ML-r2SCAN predicts that Ca2Mg11In11Au4 in P-3m1 has a modulus of elasticity in shear of 23.3 GPa.
ML-r2SCAN gives C2GeTh2 in #139 an E_f of -0.48 eV atom⁻¹.
ML-r2SCAN gives O8P4Rh2S2Zn3 in #118 a modulus of elasticity in shear of 36.7 GPa.
ML-r2SCAN gives Al6CoGa2 in #189 a modulus of elasticity in shear of 46.1 GPa.
ML-r2SCAN+rVV10 gives the (001) surface of InAlSb2 in I-42d (from the bulk band edges) an IP of 4.87 eV.
ML-r2SCAN+rVV10 gives C16H10N4O2 in #2 a bulk modulus B of 14.9 GPa.
ML-HSE06 with spin–orbit coupling predicts that the interface of GaAs0.6875Sb0.3125 with AlN (substrate: GaAs(001)) (remark: this method failed a lab check) has a conduction-band offset (second layer minus the first layer) of 0.85 eV.
ML-r2SCAN+rVV10, quasi-harmonic to first order predicts that As5B8NaP6Zn4 in #1 has a mean linear thermal expansion coefficient at room temperature from r2SCAN of 6.2 ppm/K.